Neural-network predictions for possibly hypothetical materials (not calculations)

ML-r2SCAN run on orthorhombic Ra2BiF8 (Imm2) finished: electronic dielectric constant = 2.84
ML-HSE06 run on monoclinic Co4OF11 (P2/c) finished: electronic dielectric constant = 3.07
ML-r2SCAN run on Lu2(CN2)3 (R32) finished: ε_∞ (r2SCAN) = 3.66
ML-HSE06 run on hexagonal K6InSe4Br (P6_3mc) finished: electronic dielectric constant = 3.44
ML-HSE06 run on BaSr2Hf3F18 (R-3) finished: electronic dielectric constant = 2.31
ML-r2SCAN run on Ag2BeSnTe4 (I-4) finished: ε_∞ (r2SCAN) = 10.6
ML-r2SCAN run on rhombohedral MnAl2As2O7 (R32) finished: electronic dielectric constant = 3.11
ML-r2SCAN run on orthorhombic Na2PdBr4 (Cmce) finished: electronic dielectric constant = 3.65
ML-HSE06 run on monoclinic CdSn2F6 (P2_1/c) finished: electronic dielectric constant = 2.65
ML-HSE06 run on orthorhombic GaAsO4 (gallium arsenate) (Cmcm) finished: electronic dielectric constant = 3.34
ML-r2SCAN run on rhombohedral LiAl4O5(OH)3 (R3m) finished: electronic dielectric constant = 2.87
ML-HSE06 run on hexagonal ordered W0.75Mo0.25Te0.5Se1.5 (P-6m2) finished: electronic dielectric constant = 12.6
ML-r2SCAN+U and HSE06 run on orthorhombic BaLaMnO4 (Pnma) finished: electronic dielectric constant = 4.46
ML-r2SCAN run on rhombohedral MgGaAsS (R3m) finished: electronic dielectric constant = 6.77
ML-HSE06 run on cubic Ba2MgWO6 (barium magnesium tungstate) (Fm-3m) finished: electronic dielectric constant = 4.05
ML-HSE06 run on weberite-type Na2NiCrF7 finished: electronic dielectric constant = 2.14
ML-r2SCAN run on tetragonal Cs2MgCaTe2Se2 (P-42_1m) finished: ε_∞ (r2SCAN) = 5.07
ML-r2SCAN run on Ag2SnGeS4 (Ama2) finished: ε_∞ (r2SCAN) = 7.70
ML-r2SCAN and r2SCAN+rVV10 run on Bi2Cr5O18 (P1) finished: electronic dielectric constant = 4.37
ML-HSE06 run on triclinic Fr3CoF6 (P-1) finished: electronic dielectric constant = 2.44
ML-r2SCAN+U and HSE06 run on CdNi2F6 (P-31m) finished: electronic dielectric constant = 2.42
ML-HSE06 run on triclinic NbInSbAsO7 (P-1) finished: electronic dielectric constant = 4.50
ML-r2SCAN+U and HSE06 run on CoInO(MnO4) (Pnma) finished: electronic dielectric constant = 5.71
ML-r2SCAN run on Na2Zn(OH)4 (P31m) finished: ε_∞ (r2SCAN) = 2.40
ML-HSE06 run on trigonal Ta3SnGeO11 (P3_2) finished: electronic dielectric constant = 4.63
ML-r2SCAN and PBEsol+U run on monoclinic Tb2YCrO6 (P2_1/c) finished: electronic dielectric constant = 4.93
ML-r2SCAN+rVV10 and HSE06 run on orthorhombic K2RhOCl5 (Cmcm) finished: electronic dielectric constant = 3.29
ML-r2SCAN run on monoclinic Er2TiO5 (P2_1/c) finished: electronic dielectric constant = 4.03
ML-r2SCAN run on LiPbZrNbO6 (R3) finished: ε_∞ (r2SCAN) = 5.27
ML-r2SCAN and r2SCAN+rVV10 run on triclinic BaSr2S3 (P-1) finished: electronic dielectric constant = 4.34
ML-HSE06 run on monoclinic Sr9DyB7TeO24 (Pm) finished: electronic dielectric constant = 2.92
ML-r2SCAN and r2SCAN+rVV10 run on monoclinic Na5TlS4 (P2_1/m) finished: electronic dielectric constant = 4.13